Estimates from a network trained on simulations for possibly hypothetical materials (not first-principles results):

Compound & Symmetry & Method & Surface energy γ [J/m²] \\
\hline
ordered Ba0.2Sr0.8TiO3 (100) surface & P4/mmm & ML-DFT-r2SCAN & 1.22 \\
C2N2Zr5 (0001) surface & R-3m & ML-r2SCAN+rVV10 & 2.05 \\